Properties predicted by machine learning for possibly hypothetical materials

Sr4Pd5ZnP6 in Immm, #71 / ML-r²SCAN / maximum ρλ over the transport axes 50.1 ×10⁻¹⁶ Ω m²
Sr2InPt3Sb4 in Pc, #7 / ML-r²SCAN / maximum ρλ over the transport axes 50 ×10⁻¹⁶ Ω m²
In9SnTe6 in I4/m, #87 / ML-r²SCAN+rVV10 / maximum ρλ over the transport axes 48.2 ×10⁻¹⁶ Ω m²
TaNbGa3Co3 in Pmmm, #47 / ML-r²SCAN / maximum ρλ over the transport axes 35.9 ×10⁻¹⁶ Ω m²